- SrCaZn2Se2F2 (P-4): ML-r²SCAN polaron-renormalized hole effective mass 1.75 m_0
- monoclinic Ba2Sn2Pt2Se3O7 (No. 4): ML-r2SCAN+rVV10 and r2SCAN polaron-renormalized hole effective mass 4.5 m_0
- orthorhombic SrLu2Se4 (No. 62): ML-r2SCAN+rVV10 and r2SCAN polaron-renormalized hole effective mass 1.03 m_0
- orthorhombic La2C2S4O7 (No. 56): ML-r²SCAN polaron-renormalized hole effective mass 7.5 m_0